Surrogate-model predictions

{"compound": "Mo (110)/rutile-structured MgF2 (101) interface", "method": "ML-estimated r2SCAN+rVV10", "remark": "this method failed a lab check: a work of adhesion's change between two substrates", "interfacial work of separation [J/m2]": 0.85}
{"compound": "B2 LiTl (110)/cubic CdSe (110) junction", "method": "ML-estimated r2SCAN+rVV10", "remark": "this method failed a lab check: work of separation", "interfacial work of separation [J/m2]": 0.88}